In place of calculations or measurements, all entries below give a machine-learned model's estimate of what the named method would yield. Some random noise has been added.

For the pairing energy (isolated neutral defects minus neutral pair, positive if bound) for an extra C atom between lattice sites next to interstitial vanadium in α-Al2O3, the ML-estimated HSE06 value is about 4.8 eV.
What does ML-estimated HSE06 give for the binding energy (separated minus paired, all defects neutral) of anatase TiO2 containing Br occupying one O site and an extra vanadium atom between lattice sites as nearest neighbours? -0.64 eV.
System: substitutional B on the Sn site and the B interstitial on neighbouring sites in SnO2 (P42/mnm); functional: ML-estimated HSE06; pair binding energy (energy of the isolated neutral defects minus that of the neutral pair): 4.9 eV.
The short answer is that the ML-estimated HSE06 pairwise binding energy for an extra Sc atom between lattice sites as a nearest neighbour of a single C atom replacing O in rutile SnO2 (remark: all defects neutral) is about 2.99 eV.
For an interstitial C atom as a nearest neighbour of Mn on the In sublattice in In2O3, the neutral-state binding energy expected from ML-estimated HSE06 is 1.45 eV.
The short answer is that the ML-estimated HSE06 neutral binding energy (referenced to the two isolated neutral defects, positive if pairing is favoured) for Al on the Cu sublattice immediately neighbouring a single Ti interstitial in Cu2O (Pn-3m) is about 1.8 eV.
Next is a defect pair in anatase TiO2 with substitutional Si on the O site next to interstitial vanadium, where ML-estimated HSE06 puts the neutral-pair binding energy (positive when the pair is more stable than its separate neutral parts) at 0.5 eV.
This section concerns the first-neighbour pair formed by substitutional Bi on the O site and substitutional As on the O site in zircon, ZrSiO4, whose neutral-pair binding energy in ML-estimated HSE06 is about 2.4 eV.
For the Be-on-Hf substitution adjacent to the Re-on-Hf substitution in HfO2 (Pca21), the binding energy (drop in energy from two distant neutral defects to one neutral pair) expected from ML-estimated HSE06 is 1.87 eV.
This section concerns an interstitial Cr atom paired with an interstitial vanadium atom at nearest-neighbour distance in diamond (remark: all defects neutral), whose defect-pair binding energy in ML-estimated HSE06 is 4.6 eV.
Note on the nearest-neighbour pair of an interstitial Pt atom and an extra Pt atom between lattice sites in α-Al2O3: pair dissociation energy (energy needed to split the neutral pair into isolated neutral defects) with ML-estimated HSE06 is 2.6 eV.
Based on ML-estimated HSE06, the binding energy (cost of moving the two defects far apart, all species neutral) for the 1NN complex of the Zr_i defect with interstitial Zn in BN (F-43m) is estimated at about 0.5 eV.
The short answer is that the ML-estimated HSE06 association energy (energy released on pairing, with all species neutral) for a defect pair in zinc-blende ZnS with a single Be atom replacing Zn next to the Ag interstitial is 0.7 eV.
For a system consisting of an interstitial O atom immediately neighbouring S at a site normally held by C in diamond, the ML-estimated HSE06 binding energy (energy released when two neutral defects form a neutral pair) is about 3.5 eV.
The predicted pair binding energy (neutral charge states, negative if unbound) for AlAs (F-43m) with one Mn atom in place of a host Al atom sitting right next to the Fe_i defect, using ML-estimated HSE06, is about 1.35 eV.
